Surrogate-model predictions

1. I41/amd YSi2(103) on P4/mmm NbIr(101): estimated r2SCAN+rVV10 work of interfacial separation 3.36 J/m2
2. film of Zr2Se(010) [Pnnm] on DyH2(111) [Fm-3m]: estimated r2SCAN+rVV10 work of interfacial separation 1.76 J/m2
3. Al(111) on Sc-ended ScB2(0001) (aluminium diboride structure): estimated r2SCAN+rVV10 (remark: this method has passed no lab check, and failed one on pairs that react) work of separation (WoS) 2.75 J/m2
4. film of Y4C5(010) [Pbam] on GaN(110) [F-43m]: estimated r2SCAN+rVV10 (remark: this method failed a lab check: work of separation) work of interfacial separation 2.09 J/m2
5. I41md TaAs(101) on Pm-3m LaMg(100): estimated r2SCAN+rVV10 work of interfacial separation 2.78 J/m2
6. film of AlTaO4(001) [Pbcn] on SrSe(100) [Fm-3m]: estimated r2SCAN+rVV10 work of interfacial separation 0.83 J/m2
7. film of Zr2Ni(110) [I4/mcm] on Cs(110) [Im-3m]: estimated r2SCAN+rVV10 work of interfacial separation 0.74 J/m2
8. film of BaNbO3(100) [Pm-3m] on PtSn2(111) [Fm-3m]: estimated r2SCAN+rVV10 work of interfacial separation 1.29 J/m2
9. film of ScF3(100) [Pm-3m] on Pb2ZrTiO6(110) [I4mm] [perovskite (100)]: estimated r2SCAN+rVV10 work of interfacial separation 0.79 J/m2
10. Ni(111) on ReB2(11−20) (rhenium diboride type): estimated r2SCAN+rVV10 (remark: this method has passed no lab check, and failed one on pairs that react) work of separation (WoS) 4.77 J/m2
11. film of KPrS2(10-14) [R-3m] on InAs(100) [F-43m]: estimated r2SCAN+rVV10 work of interfacial separation 0.62 J/m2
12. film of Mg(0001) [P63/mmc] on Si3N4(10-10) [P63/m]: estimated r2SCAN+rVV10 (remark: this method failed a lab check: work of separation) work of interfacial separation 2.35 J/m2
13. film of Cu(111) [Fm-3m] on SnO2(110) [P42/mnm]: estimated r2SCAN+rVV10 (remark: this method failed a lab check: work of separation) work of interfacial separation 1.71 J/m2
14. P63/mmc Ru(10-10) on P42/mnm IrO2(100): estimated r2SCAN+rVV10 work of interfacial separation 3.52 J/m2
15. film of YSi2(001) [I41/amd] on Pd3Te2(010) [Cmcm]: estimated r2SCAN+rVV10 work of interfacial separation 2.62 J/m2
16. film of Ta2GaC(0001) [P63/mmc] on NbN(10-10) [P-6m2]: estimated r2SCAN+rVV10 work of interfacial separation 4.29 J/m2